Task: estimate the ML-DFT (r2SCAN) result for La3Ti2Al2InFe4 (Pmma, no. 51).
Answer: states at Fermi level 0.68 per eV per atom

Task: estimate the ML-r2SCAN+rVV10 result for Li5Mn2Ga5Te8S4 (P-42m, no. 111).
Answer: elastic constant (C44) 23.0 GPa